1. Y₂In (space group #194): ML-r2SCAN resistivity ρ at 300 K 78 uOhm cm
2. KHg2AlTe4 (space group I222), neutral Te vacancy, Te-rich: ML-r²SCAN+rVV10 E_form 1.44 eV
3. amorphous SiO₂/HfO₂ with a mixed-oxide dipole layer (75% Ti, 25% Sm): ML-r2SCAN (remark: a learned potential made the glass; this method failed a lab check; the HfO2 is largely crystalline) change in threshold voltage -0.159 V
4. I4/mcm W2B(001) on F-43m GaSb(110): ML-r²SCAN+rVV10 with HSE06 band edges (remark: this method failed a lab check) φBn 0.28 eV
5. Cs2LaS5 (space group P-1): ML-r²SCAN+rVV10 bulk modulus B0 23.5 GPa
6. Sr₂Hf₆TiO₁₆ (space group #220): ML-r2SCAN average lattice thermal conductivity κL at room temperature without isotope scattering (Boltzmann transport equation, r2SCAN) 3.19 W/(m·K)
7. A15 tungsten, dilute Sr dopant: ML-r2SCAN dissolution energy from the elemental solute 6.52 eV
8. Al (001)/LiGaO₂ (100) stack: ML-r²SCAN+rVV10 (remark: this method failed a lab check) ideal work of separation (W_sep) 1.99 J m-2
9. amorphous Na48Y31Si21 oxynitride with 16% N: ML-r2SCAN (remark: a learned potential made the glass) DC dielectric constant 11.6
10. CaZn₅As₄ (space group #164), (101̄2)-oriented surface, from the bulk band edges: ML-r2SCAN IP 4.15 eV
11. Cs3K5Bi4Au4 (space group Ima2): ML-r²SCAN+rVV10 mh* 1.62 m0
12. Na₃AlSe₃ (space group #14): ML-r²SCAN+rVV10 mh* 2.60 m0